Surrogate-model predictions (not first-principles results).

Within ML-r2SCAN, NaSrP (P4/nmm) is found to have a clamped-ion permittivity ε$_{∞}$ computed with the r2SCAN functional of 6.4.

Within ML-HSE06, Ca$_{3}$Co(SeO$_{3}$)$_{4}$ (I4$_{1}$/a) is found to have a clamped-ion dielectric permittivity ε(∞) of 3.0.

CaScRuO$_{6}$ (P312) was studied in ML-HSE06, where its clamped-ion dielectric permittivity ε(∞) equals 6.9.

Within ML-r2SCAN, Na$_{2}$Ca$_{3}$Ag$_{4}$O$_{12}$ (Pbcm) is found to have a clamped-ion permittivity ε$_{∞}$ computed with the r2SCAN functional of 6.9.

CrVF$_{8}$ (Cmcm) was studied in ML-r2SCAN+U and HSE06, where its clamped-ion dielectric permittivity ε(∞) equals 2.6.

LiCeSe$_{2}$ (P$\bar{3}$) was studied in ML-r2SCAN+rVV10 and HSE06, where its clamped-ion dielectric permittivity ε(∞) equals 5.3.

Na$_{3}$Sc$_{2}$PuS$_{6}$ (C2/m) was studied in ML-r2SCAN and r2SCAN+rVV10, where its clamped-ion dielectric permittivity ε(∞) equals 5.4.

Mg2SiO4 (Cmc21) was studied in ML-HSE06, where its clamped-ion dielectric permittivity ε(∞) equals 3.0.